Estimates for ideal, clean interfaces

{"formula": "cubic LaS(100)/tetragonal Hf2Si(211) interface", "xc": "estimated r²SCAN+rVV10", "work of separation (WoS) [J m⁻²]": 1.6}
{"formula": "orthorhombic RuB2(110)/fcc Pt(110) interface", "xc": "estimated r²SCAN+rVV10", "work of separation (WoS) [J m⁻²]": 4.6}
{"formula": "tetragonal Cu2HgGeS4(103)/hexagonal MoS2(0001) interface", "xc": "estimated r²SCAN+rVV10", "work of separation (WoS) [J m⁻²]": 0.3}
{"formula": "trigonal TiTe2(0001)/triclinic HfZrO4(110) [baddeleyite (110)] interface", "xc": "estimated r²SCAN+rVV10", "remark": "this method failed a lab check: work of separation", "work of separation (WoS) [J m⁻²]": 0.4}